Estimated by a model fitted to DFT

We ran ML-r²SCAN+rVV10 on Ag₂ZnSnS₄ (001) [I4̄2m] on YScO₃ (100) [Pnma] and found that its work of separation per unit area is 0.64 J m-2. When Cu₂SnTe₃ (101) [Imm2] on W (100) [Im3̄m] is calculated with ML-r²SCAN+rVV10, the work of separation per unit area is 3.07 J m-2.